# Properties predicted by machine learning for materials that may not exist (not first-principles results)

* CdHg₂O₃ in C2/c, cadmium vacancy (V_Cd) diffusion, ion charge: 2, path: the easiest: ML-r2SCAN on a learned potential's paths diffusion energy barrier 1.28 eV
* CdSiP2 in I-42d, Cd migration by the vacancy mechanism, charge: 2, path: the easiest: ML-r2SCAN on a learned potential's paths diffusion energy barrier 0.73 eV
* LiSeSi₂O₆ in C2/c, Liᵢ migration, ion charge: 1, path: the easiest: ML-HSE06 on a learned potential's paths diffusion energy barrier 0.47 eV
* Bi2OSe2 in P4/nmm, Bi migration by the interstitial mechanism, charge: 3, path: the easiest: ML-r2SCAN+rVV10 on a learned potential's paths diffusion energy barrier 0.85 eV
* GaEuO₃ in Pnma, europium vacancy (V_Eu) diffusion, ion charge: 3, path: the easiest: ML-r2SCAN on a learned potential's paths diffusion energy barrier 2.87 eV
* B₃PdN in Pm3̄m, Nᵢ migration, path: the easiest: ML-r2SCAN on a learned potential's paths diffusion energy barrier 1.31 eV
* Hf₂In₂O₇ in Fd3̄m, oxygen vacancy (V_O) diffusion, ion charge: -2, path: the easiest: ML-HSE06 on a learned potential's paths diffusion energy barrier 0.55 eV
* WTaLiN₄ in P1̄, Liᵢ migration, ion charge: 2, path: the easiest: ML-HSE06 on a learned potential's paths diffusion energy barrier 0.67 eV
* Au₃₁KS₁₆ in R3̄m, potassium vacancy (V_K) diffusion, ion charge: 1, path: the easiest: ML-r2SCAN on a learned potential's paths diffusion energy barrier 1.41 eV
* Sc₂CaO₄ in Pnma, oxygen vacancy (V_O) diffusion, ion charge: -2, path: the easiest: ML-r2SCAN on a learned potential's paths diffusion energy barrier 0.72 eV
* Ho₂Na₂B₂TeO₁₀ in P2₁/c, sodium vacancy (V_Na) diffusion, ion charge: 1, path: the easiest: ML-HSE06 on a learned potential's paths diffusion energy barrier 0.72 eV
* MgF₂ in I4₁/amd, Mgᵢ migration, ion charge: 2, path: the easiest: ML-HSE06 on a learned potential's paths diffusion energy barrier 0.59 eV
* ordered inverse spinel TiMn₂O₄, oxygen vacancy (V_O) diffusion, ion charge: -2, path: the easiest: ML-HSE06 on a learned potential's paths diffusion energy barrier 0.67 eV
* Hf₂GeSi in P2₁/m, germanium vacancy (V_Ge) diffusion, path: the easiest: ML-r2SCAN on a learned potential's paths diffusion energy barrier 0.91 eV
* GaC₃H₇S₂ in P1̄, Gaᵢ migration, ion charge: 2, path: the easiest: ML-HSE06 on a learned potential's paths diffusion energy barrier 0.61 eV
* Ag₂TeS in P1, tellurium vacancy (V_Te) diffusion, ion charge: 2, path: the easiest: ML-HSE06 on a learned potential's paths diffusion energy barrier 0.63 eV
* TaZrN in P4/nmm, tantalum vacancy (V_Ta) diffusion, path: the easiest: ML-r2SCAN+rVV10 on a learned potential's paths diffusion energy barrier 2.27 eV
* Al₅Cu₂Ac in Immm, actinium vacancy (V_Ac) diffusion, path: the easiest: ML-r2SCAN on a learned potential's paths diffusion energy barrier 3.01 eV
* Ba₂₀OTe₁₉ in Cc, barium vacancy (V_Ba) diffusion, ion charge: 2, path: the easiest: ML-r2SCAN on a learned potential's paths diffusion energy barrier 1.22 eV
* BaSi₄O₉ in P6̄c2, Baᵢ migration, ion charge: 2, path: the easiest: ML-HSE06 on a learned potential's paths diffusion energy barrier 3.55 eV
* ZnSc₂Ge₂ in P4/mbm, scandium vacancy (V_Sc) diffusion, path: the easiest: ML-r2SCAN on a learned potential's paths diffusion energy barrier 2.00 eV
* Ga₈SbAs₇ in C2, antimony vacancy (V_Sb) diffusion, ion charge: 2, path: the easiest: ML-HSE06 on a learned potential's paths diffusion energy barrier 2.28 eV
* K₂EuAs₂ in P6₃/mmc, europium vacancy (V_Eu) diffusion, path: the easiest: ML-r2SCAN+rVV10 on a learned potential's paths diffusion energy barrier 1.33 eV
* Hf₂MgO₅ in Cmcm, magnesium vacancy (V_Mg) diffusion, ion charge: 2, path: the easiest: ML-HSE06 on a learned potential's paths diffusion energy barrier 1.50 eV
* AgThTe2F in P21/m, F migration by the vacancy mechanism, charge: -1, path: the easiest: ML-HSE06 on a learned potential's paths diffusion energy barrier 1.30 eV
* Al2AsP in P-4m2, Al migration by the vacancy mechanism, charge: 3, path: the easiest: ML-r2SCAN on a learned potential's paths diffusion energy barrier 1.66 eV
* Ac3YO6 in R-3, O migration by the interstitial mechanism, charge: -2, path: the easiest: ML-HSE06 on a learned potential's paths diffusion energy barrier 1.07 eV
* CuAlS2 in I-42d, Cu migration by the vacancy mechanism, charge: 1, path: the easiest: ML-r2SCAN on a learned potential's paths diffusion energy barrier 0.88 eV
* BaSrS2 in P63/mmc, Ba migration by the interstitial mechanism, charge: 1, path: the easiest: ML-r2SCAN+rVV10 on a learned potential's paths diffusion energy barrier 0.83 eV
* Pr3Mg2Al3O11 in Imm2, O migration by the vacancy mechanism, charge: -2, path: the easiest: ML-HSE06 on a learned potential's paths diffusion energy barrier 0.54 eV
* Ga₃Hf₃La₄ in P2/m, Hfᵢ migration, path: the easiest: ML-r2SCAN on a learned potential's paths diffusion energy barrier 0.59 eV
* La5ScZn4 in P4/mmm, La migration by the interstitial mechanism, path: the easiest: ML-r2SCAN on a learned potential's paths diffusion energy barrier 0.24 eV